All results below come from a machine-learned surrogate that estimates what the named method would give; none is a calculation or measurement. Some random noise has been added.

ML-predicted r2SCAN | an interface between Rh and Ge(110) containing vanadium at an interstitial site (remark: an idealized interface) | dopant segregation energy | -3.40 eV
For a film of Sb(0001) on C54-type TiSi2(111) with Al at a coverage of 1.86 ML at the interface (remark: this method has passed no lab check, and failed one on pairs that react), ML-predicted r2SCAN+rVV10 gives the separation energy per unit area (after relaxation, impurity kept on the side that minimizes the energy) as 0.53 J/m².
The ML-predicted r2SCAN+rVV10 prediction for the relaxed separation work (lower of the values for leaving the impurity on the film or on the substrate) of the Nb(110)/NaCl(110) (rock salt structure) boundary decorated with F at 1/2 monolayer coverage (remark: this method failed a lab check: a work of adhesion's change between two substrates) is 0.73 J/m².
This section concerns the Cl interstitial at the Pt2Si (ThH2 type)/Si(110) interface (remark: an idealized interface), whose interfacial dopant segregation energy in ML-predicted r2SCAN is about -3.2 eV.
For NiAl(110) bonded to anti-rutile-type Ti2N(110) with 6.3 N atoms per square nanometre in between (remark: not checked against measurements), the relaxed separation energy per unit area expected from ML-predicted r2SCAN is 1.85 J/m².
At the ML-predicted HSE06 level, the binding energy (separated minus paired, all defects neutral) for C substituting for O as a nearest neighbour of interstitial Hf in MgO is 8.2 eV.
Modelling Cd(0001) on HfC(001) (rock salt structure) with 0.20 ML of N trapped beneath the film (remark: this method has passed no lab check, and failed one on pairs that react) with ML-predicted r2SCAN+rVV10, one finds that the work of separation after relaxation is 1.3 J/m².
For a layer of CuPd(110) on a substrate of rhombohedral perovskite-type LaAlO3(10-14) with 12.3 atoms/nm² of C sandwiched between them (remark: not checked against measurements), ML-predicted r2SCAN gives the separation energy per unit area (after relaxation, impurity kept on the side that minimizes the energy) as 0.51 J/m2.
The predicted best-site segregation energy for the S-on-Si substitution placed at the IrGa-on-Si(110) interface (remark: an idealized interface), using ML-predicted r2SCAN, is -2.46 eV.
In this work, the relaxed work of separation (cost per unit area of detaching the film, with the impurity on the more favourable face) for Fe(110)/baddeleyite-type ZrO2(001) with 5.6 atoms/nm² of Cl between film and substrate (remark: this method failed a lab check: a work of adhesion's change between two substrates) at the ML-predicted r2SCAN+rVV10 level is 0.4 J/m2.
